Surrogate-model predictions

With ML-HSE, we obtain for a defect pair of a Be interstitial and Al-site Y in α-aluminium oxide (remark: shallow levels aren't counted) a (-/2-) charge transition level above the VBM of 8.07 eV.
With estimated HSE, we obtain for a defect pair of a F interstitial and Hf-site Fe in baddeleyite-type hafnium dioxide (remark: shallow levels aren't counted) a (-/2-) charge transition level above the VBM of 1.93 eV.
With surrogate HSE, we obtain for a defect pair of O-site N and Be-site Hf in wurtzite beryllia (remark: shallow levels aren't counted) a (-/2-) charge transition level above the VBM of 9.52 eV.
With estimated HSE, we obtain for a defect pair of a Cu interstitial and In-site Ti in cubic indium sesquioxide (remark: shallow levels aren't counted) a (3+/2+) charge transition level above the VBM of 1.08 eV.